Estimated by a model fitted to DFT

- film of α2-Ti3Al (10-10) on cubic ZnSe (100): ML-predicted r2SCAN+rVV10 (remark: this method failed a lab check: work of separation) work of separation 2.38 J/m²
- film of L12 VIr3 (100) on kesterite Cu2ZnGeTe4 (001): ML-predicted r2SCAN+rVV10 (remark: this method failed a lab check: work of separation) work of separation 3.48 J/m²